Estimates, from a fitted model

Columns: ML-estimated shear modulus [GPa]; ML-estimated melting point [K]; ML-estimated formation enthalpy per atom [eV atom⁻¹]; ML-estimated microhardness [GPa]
Ti₀.₂V₀.₈Pt₈ = 80, 1734, -0.19, 2.22
Cr1.8Zr1.2Ti2 = 34.7, 1541, -0.05, 4.72
GaBMo = 131, 1813, -0.36, 8.7
Ba₀.₄₂Ni₄Sb₁₁.₅Sn₀.₅ = 43.1, 1071, -0.23, 4.71
Mg2.7Cd0.3Bi2 = 14.3, 932, -0.30, 0.78
NiK₃F₅ = 23.1, 1213, -2.78, 1.19
Hf₀.₃Ti₀.₇C₀.₉₆₇ = 186, 3413, -0.99, 27.0
CaZnSi = 42.4, 1330, -0.46, 4.08
ZrSr₄N₄ = 34.4, 1700, -1.12, 5.1
ZnIr = 87, 1725, -0.23, 3.20
VOs = 125, 2463, -0.25, 5.1
Zn₂Mn₆As₃N₅ = 58, 1352, -0.34, 5.6
cubic Zr₀.₀₈Si₀.₉₆₇Hf₀.₉₂ (Fm3̄m) = 102, 2536, -0.88, 13.9
AlH₂ = 15.8, 531, 0.00, 2.80
PbNbPdC = 43.7, 1527, -0.30, 3.26
PtAlZr₆C₄ = 103, 2502, -0.98, 7.7
CdH₈C₂S₂Br₂O₄ = 6.4, 485, -0.71, 0.91
cubic Zn₀.₆₆₆Cu₀.₀₇₄Fe₀.₁₈Mg₀.₀₈Al₁.₉₉O₄ (Fd3̄m) = 101, 2008, -3.04, 14.7
Cu2Ga0.18Ge0.82Se3 = 22.9, 1011, -0.33, 2.60
Tl₈S₉ = 11.5, 769, -0.28, 0.58
tetragonal La₀.₂Ce₀.₈Ni₀.₈₄Bi₂.₀₄ (P4/nmm) = 30.7, 1347, -0.64, 2.39
AgH₃Se₂ = 7.2, 472, -0.07, 0.83
PFeV = 125, 1816, -0.76, 8.5
SrGe₂N₂O₂ = 51, 1652, -1.49, 7.8